Within ML-r2SCAN, YLu₂C₃ (C2/c) is found to have a Young's modulus of 178 GPa.